AgNb₃VS₈ in R3m by ML-r2SCAN => ρ(300 K) 172 μΩ cm
Pd6Cu2Au in Fmmm by ML-PBEsol + SOC => ρ(300 K) 7 μΩ cm
MgNi₃B₂ in P6₄22 by ML-r2SCAN => ρ(300 K) 36 μΩ cm
Ta₁₅TiCr₅Co₃ in Pm by ML-r2SCAN => ρ(300 K) 66 μΩ cm
Sc₂Cu₃Co₈Al₆ in R-3m by ML-r2SCAN => ρ(300 K) 29 μΩ cm
YZrSi in Pnma by ML-r2SCAN => ρ(300 K) 103 μΩ cm
La₂CuSb₄ in P-4m2 by ML-PBEsol + SOC => ρ(300 K) 27 μΩ cm
Rb₃Cu₈S₆ in C2/m by ML-r2SCAN => ρ(300 K) 108 μΩ cm
GdCoGa2 in Cmmm by ML-r2SCAN => ρ(300 K) 54 μΩ cm
Tb₂Ru₃Ge₅ in Ibam by ML-r2SCAN => ρ(300 K) 83 μΩ cm
Pt₅Si₄ in P6/mmm by ML-r2SCAN => ρ(300 K) 27 μΩ cm
W2Re5Ge2 in I4/mmm by ML-r2SCAN => ρ(300 K) 40 μΩ cm
Nb₃CuN in Cmcm by ML-PBEsol + SOC => ρ(300 K) 68 μΩ cm
Li₂As₂PPd₁₂Rh₄ in Pbam by ML-r2SCAN => ρ(300 K) 40 μΩ cm
ErCuSb₂ in P4/nmm by ML-r2SCAN => ρ(300 K) 21 μΩ cm
PdBi in P6₃/mmc by ML-r2SCAN => ρ(300 K) 12 μΩ cm